Machine-learning estimates, not calculations

| Compound | Functional | Remark | Reversible work per unit area to separate the interface into two free surfaces [J/m²] |
|---|---|---|---|
| RuAl(110) on Y-ended YB2(0001) (aluminium diboride structure) | ML-predicted r²SCAN+rVV10 | this method has passed no lab check, and failed one on pairs that react | 3.43 |
| Ni (001) deposited on antifluorite-type Na2O (110) | ML-predicted r²SCAN+rVV10 | this method failed a lab check: a work of adhesion's change between two substrates | 1.41 |